Estimates, from a fitted model

For each compound: ML-estimated formation enthalpy [eV/atom]; ML-estimated Debye characteristic temperature [K]; ML-estimated melting point [K]; ML-estimated thermal conductivity [W/(m K)]
Fe₀.₂Pt₀.₈S₁.₃₃ = -0.42 260 1300 8.9
sodium hexafluorohafnate = -3.67 340 1000 2.57
Y₂SiI₂ = -1.32 190 1400 1.64
Cl₆ErK₂Rb (Fm3̄m) = -2.43 180 1000 1.03
mercury monohydride = 0.18 110 350 9.6
Fe(HO)₃ = -1.26 550 730 4.79
Sm₃ClS₄ = -2.39 280 1800 1.42
EuCoSO5 = -2.21 380 1200 4.40
HfCrGe = -0.54 360 2000 8.7
GdSi₄Ni = -0.56 460 1500 21.7
S₂H₄O₃ = -0.79 250 270 1.82
Mo₂SiH₄O₁₀ = -1.82 370 720 2.06
CdNiAl4S8 = -1.13 350 1500 1.60
Cd₂Cu = -0.01 240 730 110
LuTeI = -1.49 140 1600 1.77
Y₃Ti₂ = -0.07 260 1400 3.86